* Fe3Mn4Sb2TeO14 [Cmm2], at T = 300 K: ML-r2SCAN+U ω at 50% κph accumulation 49 cm-1
* Mg3Lu2O6 [C2/c], at T = 300 K: ML-r2SCAN+U ω at 50% κph accumulation 55 cm-1
* WSr2O4 [P4122], at T = 300 K: ML-r2SCAN+U ω at 50% κph accumulation 47 cm-1
* GeVF4 [Cmmm], at T = 300 K: ML-r2SCAN+U ω at 50% κph accumulation 86 cm-1
* Mn3NF3 [Pm-3m], at T = 300 K: ML-r2SCAN+U ω at 50% κph accumulation 76 cm-1
* Ga2Ca2BaP4 [C2/m], at T = 300 K: ML-r2SCAN meta-GGA ω at 50% κph accumulation 48 cm-1
* Ga2InSe2Te2 [C2], at T = 300 K: ML-r2SCAN meta-GGA ω at 50% κph accumulation 28 cm-1
* potassium metaarsenate [R32], at T = 300 K: ML-r2SCAN meta-GGA ω at 50% κph accumulation 78 cm-1
* ZnLi2SiSe4 [Pmn21], at T = 300 K: ML-r2SCAN meta-GGA ω at 50% κph accumulation 36 cm-1
* Ta3Sr3H7F14 [P21], at T = 300 K: ML-r2SCAN meta-GGA ω at 50% κph accumulation 34 cm-1
* Bi6Ho3ICl2O12 [P63/m], at T = 300 K: ML-r2SCAN meta-GGA ω at 50% κph accumulation 35 cm-1
* Pt9Fe2AlK3O24 [Cmcm], at T = 300 K: ML-r2SCAN meta-GGA ω at 50% κph accumulation 65 cm-1
* CaSn(CO3)2 [Pbca], at 300 K: ML-r2SCAN meta-GGA ω at 50% κph accumulation 43 cm-1
* BeMgSr4Ba2Se4S4 [P2/m], at T = 300 K: ML-r2SCAN+rVV10 ω at 50% κph accumulation 42 cm-1
* Sn3Ga6Zn3As8P4 [P-1], at T = 300 K: ML-r2SCAN+rVV10 ω at 50% κph accumulation 41 cm-1
* PtSi3Ge2 [P1], at T = 300 K: ML-r2SCAN meta-GGA ω at 50% κph accumulation 53 cm-1
* Ni2P2O7 [C2/c], at 300 K: ML-r2SCAN meta-GGA ω at 50% κph accumulation 68 cm-1
* C8H4CuN4NiMg4 [P42/mmc], at T = 300 K: ML-r2SCAN+rVV10 ω at 50% κph accumulation 76 cm-1
* Ag2Al2Te3S [C2], at 300 K: ML-r2SCAN meta-GGA ω at 50% κph accumulation 23 cm-1
* ScTa3O6 [P-62m], at 300 K: ML-r2SCAN meta-GGA ω at 50% κph accumulation 86 cm-1
* LaTeCl [Pnma], at T = 300 K: ML-r2SCAN+rVV10 ω at 50% κph accumulation 54 cm-1
* Ti3CuLa5O15 [P3c1], at T = 300 K: ML-r2SCAN+U ω at 50% κph accumulation 59 cm-1
* Pb2BaTe4 [Pnma], at T = 300 K: ML-r2SCAN+rVV10 ω at 50% κph accumulation 21 cm-1
* VCuGa2O6 [C2/c], at T = 300 K: ML-r2SCAN+U ω at 50% κph accumulation 49 cm-1
* ZnHg2PdSe4 [Cc], at T = 300 K: ML-r2SCAN+rVV10 ω at 50% κph accumulation 26 cm-1
* NbMnKO2F9 [Pm-3m], at T = 300 K: ML-r2SCAN+U ω at 50% κph accumulation 58 cm-1
* Co4MnZnO8 [F-43m], at T = 300 K: ML-r2SCAN+U ω at 50% κph accumulation 85 cm-1
* Mn3Al3Ag4O12Br [P-43n], at T = 300 K: ML-r2SCAN meta-GGA ω at 50% κph accumulation 37 cm-1
* In2BiTe4 [P4/nnc], at T = 300 K: ML-r2SCAN+rVV10 ω at 50% κph accumulation 21 cm-1
* Sr2BaSi2O7 [C2/c], at T = 300 K: ML-r2SCAN meta-GGA ω at 50% κph accumulation 49 cm-1
* ReCs2Br6 [Fm-3m], at T = 300 K: ML-r2SCAN+rVV10 ω at 50% κph accumulation 24 cm-1
* Ga2Mg3SbP4 [P-1], at T = 300 K: ML-r2SCAN+rVV10 ω at 50% κph accumulation 43 cm-1